Estimates, from a fitted model

Columns: ML-estimated band gap [electron volts]; ML-estimated Debye temperature [K]; ML-estimated formation enthalpy [eV/atom]
Na2La2Sb2S9 is 2.05 240 -1.24
SnSb2O3F2 is 3.15 245 -1.83
Rb2Al16Cd3O28 is 5.33 516 -3.12
CrLi(PS3)2 is 1.58 258 -0.71
Cd0.96Be0.04Te is 1.61 161 -0.49
BaEr0.06Lu1.94Te4 is 1.39 175 -1.66
CuRh0.96Mn0.04O2 (#166) is 1.98 357 -0.85
CuSi2 is 1.03 475 0.00
ZnSe0.95O0.05 is 2.49 275 -0.87
Bi3InO6 is 2.72 260 -1.34
C0.96N0.04 is 2.09 1011 0.04
Sm(InS2)3 is 1.11 270 -1.15
CaW0.69Mo0.31O4 (#13) is 3.96 351 -2.74
PCsS3 is 3.03 144 -0.87
GeO4SrZn (Ama2) is 4.78 383 -2.41
RbCo0.1Fe0.9S2O6 is 3.12 327 -1.67